These calculated values have been blurred a little, so none is exact

At the approximate HSE level, the complex formed by a vacant O site and F incorporated on the O sublattice in monoclinic hafnium oxide (P21/c, no. 14) shows a binding energy Eb ((F(O)–Vac(O))⁻¹ from F(O)⁰ + Vac(O)⁻¹, energy cost of separating the pair) of 0.34 eV.